amorphous Fe93Al7 oxynitride with 41% N | ML-r2SCAN+rVV10 (remark: a learned potential made the glass) | density (d): 5.2 g/cm³